crystal  space group  system  method  specific surface energy [J/m²]
BrCl<sub>3</sub>Mo<sub>3</sub>  No. 148  (01-12)-oriented surface  ML-r²SCAN  0.2
As<sub>2</sub>Se<sub>7</sub>Sn<sub>4</sub>  No. 12  (100)-oriented surface  ML-RPBE  0.0
FeOsY  No. 91  (110)-oriented surface  ML-r²SCAN  2.0
CHf  No. 225  (110)-oriented surface  ML-r2SCAN+rVV10  3.5
Fe<sub>2</sub>Ge<sub>3</sub>Mn  No. 4  (10-1)-oriented surface  ML-r²SCAN  1.1
BaNaSc  No. 63  (010)-oriented surface  ML-r²SCAN  0.3
NaS<sub>2</sub>Sn  No. 166  (10-14)-oriented surface  ML-r²SCAN  0.2
GeTe  No. 160  (01-15)-oriented surface  ML-r²SCAN  0.3